Compound  Space group  System  Theory  Result
Al3 Br1 Li4 O12 Si3  P-43n  at a temperature of 300 K  ML-DFT-r2SCAN  ω at 50% κph accumulation 50.0 cm-1
Cd5TeSe4  C222  -  ML-r2SCAN+rVV10 and r2SCAN  highest piezoelectric d constant for shear deformation 9.0 pC/N
Er5Pt3  P63/mcm  -  ML-DFT-r2SCAN  σ_abs/V for a small spherical nanoparticle in water at λ = 700–1350 nm 5.04 μm²/μm³
Co1 Mg1 S2  R3m  -  ML-r2SCAN+rVV10  average sound velocity 3.28 km s⁻¹